Machine-learning estimates, not calculations

cubic LiGa(111)/cubic Nb3Ge(100)
functional: ML-estimated r2SCAN+rVV10
work of separation: 2.19 J/m²